Crystal  Space group  Case  Functional  Remark  Result
Tl3PmSe3  P2_1/m, monoclinic  -  ML-HSE06  4f levels left out  predicted E_g 1.4 eV
a-Al2O3–crystalline Ag3Ni interface  -  -  ML-r2SCAN  a learned potential made the glass; this method failed a lab check  EWF 4.5 eV
BL GaSe2  -  -  ML-r2SCAN+rVV10  this method failed a lab check  work of separation W_sep 0.29 J/m^2
amorphous Al2O3–SiO2–P2O5–B2O3 (36.7 mol% Al2O3, 43.8 mol% SiO2, 10.9 mol% P2O5, 8.6 mol% B2O3)  -  -  ML-r2SCAN  a learned potential made the glass  static relative permittivity 5.2
Mg2SnSiP4  I-4  In on Sn's site  ML-r2SCAN with HSE06 band edges  further charges may be stable  (-/0) charge transition level above the VBM 0.2 eV
HfMoO4  Cmmm, orthorhombic  paired Mo-on-Hf and Hf-on-Mo antisites, charge: 0  ML-r2SCAN  -  formation energy of a close antisite pair 0.2 eV
amorphous Ge37Sb13Te19Se31 (at.%)  -  -  ML-r2SCAN  a learned potential made the glass  static relative permittivity 27
NiTh4S3  I4/mmm, tetragonal  -  ML-r2SCAN+rVV10  -  predicted E_g 0.0 eV
Nb3Ge on Ge(110)  -  -  ML-r2SCAN  -  interface energy per unit area 0.7 J/m^2
Pt3Sn(111)/ML MoSi2N4 contact  -  -  ML-r2SCAN+rVV10 with HSE06 band edges  this method failed a lab check  Schottky barrier height for electrons 0.9 eV
RbAs3O8  P-3  -  ML-HSE06  -  ε_∞ 2.9
Zr3Ir/AlGaN2(0001) Schottky contact  -  -  ML-r2SCAN with HSE06 band edges  this method failed a lab check  Schottky barrier height for electrons 1.0 eV